According to ML-r2SCAN meta-GGA, SrMg6Si5NiO18 [Pnma] has a low-frequency dielectric constant of 7.8.
According to ML-r2SCAN meta-GGA, ordered ZnSnAs₁.₅P₀.₅ [C2, monoclinic] has a low-frequency dielectric constant of 15.1.
According to ML-r2SCAN+U and HSE06, Co2Pt3O8 [R-3m] has a low-frequency dielectric constant of 9.6.
According to ML-r2SCAN meta-GGA, MgGaZrN₃ [Cc, monoclinic] has a low-frequency dielectric constant of 12.1.
At the ML-HSE06 hybrid DFT level, ordered Hf₀.₅Ti₁.₅Ta₂O₉ [Pmn2₁, orthorhombic] shows a low-frequency dielectric constant of 63.7.
At the ML-r2SCAN meta-GGA level, Ca₂DyTaO₆ [P2₁/c, monoclinic] shows a low-frequency dielectric constant of 32.0.
According to ML-r2SCAN and r2SCAN+rVV10, Sr₈Zn₄AsP₃N₄ [Pmmn, orthorhombic] has a low-frequency dielectric constant of 18.9.
At the ML-r2SCAN meta-GGA level, AgScC₄N₄ [P-43m, cubic] shows a low-frequency dielectric constant of 4.82.
At the ML-r2SCAN, with HSE06's ε∞ level, ZrCr₂Ga₂Ge₂O₁₂ [Pnma, orthorhombic] shows a low-frequency dielectric constant of 12.8.
According to ML-HSE06 hybrid DFT, Ni₂Si₇O₁₆ [P-4b2, tetragonal] has a low-frequency dielectric constant of 4.74.
According to ML-r2SCAN+U, with HSE06's ε∞, As₃MoO₆ [R3, rhombohedral] has a low-frequency dielectric constant of 7.4.
According to ML-r2SCAN and r2SCAN+rVV10, NaLaGeSe₄ [P2₁, monoclinic] has a low-frequency dielectric constant of 12.5.
According to ML-r2SCAN meta-GGA, Sc₂Si₂O₇ [Fd-3m, cubic] has a low-frequency dielectric constant of 21.3.
According to ML-r2SCAN and r2SCAN+rVV10, MnScInTe3 [Cmcm] has a low-frequency dielectric constant of 30.2.
According to ML-r2SCAN+rVV10 and HSE06, SrDyAuTe₃ [Pnma, orthorhombic] has a low-frequency dielectric constant of 16.3.
At the ML-r2SCAN and HSE06 level, AcTaO₄ [Pnma, orthorhombic] shows a low-frequency dielectric constant of 35.7.
At the ML-r2SCAN and r2SCAN+rVV10 level, CsBaLaSnTe₂P₂ [R3m, rhombohedral] shows a low-frequency dielectric constant of 13.9.
According to ML-r2SCAN+U and HSE06, Cs₂YH₄F₁₀ [P2₁/c, monoclinic] has a low-frequency dielectric constant of 6.8.
At the ML-r2SCAN+D4 level, B₂MoH₂O₅ [Pm, monoclinic] shows a low-frequency dielectric constant of 6.40.
At the ML-r2SCAN and r2SCAN+rVV10 level, CaAg₂SiS₄ [I222, orthorhombic] shows a low-frequency dielectric constant of 14.5.
According to ML-r2SCAN meta-GGA, Ruddlesden–Popper Na₂La₂Ti₃O₁₀ has a low-frequency dielectric constant of 119.
At the ML-r2SCAN and r2SCAN+rVV10 level, RbK₂Cu₃As₂ [R-3m, rhombohedral] shows a low-frequency dielectric constant of 10.7.
According to ML-r2SCAN meta-GGA, ErPO₄ [I4₁/amd, tetragonal] has a low-frequency dielectric constant of 8.5.
At the ML-r2SCAN+U and HSE06 level, RbSrF₃ [C2/m, monoclinic] shows a low-frequency dielectric constant of 6.8.
According to ML-r2SCAN+U and HSE06, Ni₃HfO₅ [P2₁/c, monoclinic] has a low-frequency dielectric constant of 13.3.
At the ML-r2SCAN meta-GGA level, AgCa₂AlTe₄ [Pmn2₁, orthorhombic] shows a low-frequency dielectric constant of 8.7.
At the ML-r2SCAN and HSE06 level, Ag2MgSnS4 [I-4] shows a low-frequency dielectric constant of 7.9.
According to ML-r2SCAN+U and HSE06, CoSnF₇ [C222₁, orthorhombic] has a low-frequency dielectric constant of 7.9.
At the ML-r2SCAN+U and HSE06 level, Sr4FeNbO8 [Cmmm] shows a low-frequency dielectric constant of 33.4.
At the ML-r2SCAN0 level, Gd₂TiO₅ [C2/m, monoclinic] shows a low-frequency dielectric constant of 16.7.
According to ML-r2SCAN meta-GGA, Sr₁₂Br₅F₁₉ [P-62m, hexagonal] has a low-frequency dielectric constant of 8.8.
At the ML-r2SCAN meta-GGA level, K4Zn2SnSi [Pnnm] shows a low-frequency dielectric constant of 13.5.